Neural-network predictions for real and hypothetical materials (not first-principles results):

ML-r2SCAN+rVV10 run on monoclinic HfO2(11-1)/Te(10-10) interface finished: shortest distance across = 2.63 Å
ML-r2SCAN+rVV10 run on TaRu(101)/SnSe(010) [Cmcm] interface finished: shortest distance across = 2.57 Å
ML-r2SCAN+rVV10 run on CuAl2(101)/BaF2(110) interface finished: shortest distance across = 1.79 Å
ML-r2SCAN+rVV10 run on ScPt(111)/orthorhombic BaTiO3(010) interface finished: shortest distance across = 1.97 Å
ML-r2SCAN+rVV10 run on La2Zr2O7(110)/hexagonal GaN(11-20) interface, fit 3 finished: shortest distance across = 1.87 Å
ML-r2SCAN+rVV10 run on PtO2(110)/RbN3(112) interface, fit 2 finished: shortest distance across = 2.06 Å
ML-r2SCAN+rVV10 run on Im-3m Na(100) on I4/mmm HfH2(101) finished: shortest distance across = 2.32 Å
ML-r2SCAN+rVV10 run on BaHBr(001)/BaTe(100) interface finished: shortest distance across = 3.33 Å
ML-r2SCAN+rVV10 run on SnSe(100) [Pnma]/PtCoO2(0001) interface finished: shortest distance across = 2.44 Å
ML-r2SCAN+rVV10 run on SrO2(001)/BeAl2O4(010) interface finished: shortest distance across = 1.83 Å
ML-r2SCAN+rVV10 run on Fm-3m Mg2Ge(111) on C2/m TiO(20-1) finished: shortest distance across = 2.12 Å
ML-r2SCAN+rVV10 run on TaSb2(10-1)/Hf(0001) interface finished: shortest distance across = 2.77 Å
ML-r2SCAN+rVV10 run on Ir(110)/InAs(111)A interface finished: shortest distance across = 2.43 Å
ML-r2SCAN+rVV10 run on MoB(001)/KCl(100) interface, fit 2 finished: shortest distance across = 2.85 Å
ML-r2SCAN+rVV10 run on ilmenite-type CaSnO3(10-14)/CdTe(110) interface finished: shortest distance across = 2.20 Å
ML-r2SCAN+rVV10 run on BaO(100)/OsP2(010) interface, fit 2 finished: shortest distance across = 3.32 Å
ML-r2SCAN+rVV10 run on cubic La2O3(110)/NaBr(110) interface finished: shortest distance across = 2.24 Å
ML-r2SCAN+rVV10 run on trigonal La2O3(01-11)/ZnGeP2(100) interface finished: shortest distance across = 1.76 Å
ML-r2SCAN+rVV10 run on Y2C3(100)/BaTe(100) interface finished: shortest distance across = 2.90 Å
ML-r2SCAN+rVV10 run on I-42d SiO2(001) on Pnma YAlO3(001) finished: shortest distance across = 1.65 Å
ML-r2SCAN+rVV10 run on R-3m RbHoSe2(10-14) on Fm-3m Rh(111) finished: shortest distance across = 2.49 Å
ML-r2SCAN+rVV10 run on HoRh(110)/YOF(0001) interface finished: shortest distance across = 2.31 Å
ML-r2SCAN+rVV10 run on Bi2Te2S(0001)/rhombohedral Ga2O3(0001) interface finished: shortest distance across = 2.94 Å
ML-r2SCAN+rVV10 run on P21/c Ba3P14(010) on P63/mmc Ru(0001) finished: shortest distance across = 2.28 Å